A fitted model's guesses for materials that may not exist (not simulated directly):

Q: What does ML-DFT (r2SCAN) give for the a-SiO$_2$/a-HfO$_2$ interface with Sn–Ba oxide interlayer (cation ratio 75:25) (remark: a learned potential made the glass; this method failed a lab check; the HfO2 is largely crystalline)?
A: The shift in threshold voltage is -0.442 V.

Q: What does ML-DFT (r2SCAN) give for a (110) slab of hafnium iridium boride (Hf$_2$Ir$_6$B) (space group Fm$\bar{3}$m, cubic)?
A: The vacuum work function is 4.59 eV.